Machine-learning estimates, not calculations

crystal  system  theory  remark  transition level above valence band (0/-1) [eV]
monoclinic hafnium(IV) oxide  defect pair of an Al-for-Hf substitution and an O-on-Hf antisite (Al_Hf–O_Hf)  ML-HSE06  shallow levels aren't counted  1.62